As$_2$Te$_3$(201) [C2/m] on a CaF$_2$(111) [Fm$\bar{3}$m] substrate
functional: ML-r2SCAN+rVV10 with HSE06 band edges
ΔE$_c$ (As$_2$Te$_3$ relative to CaF$_2$): -4.20 eV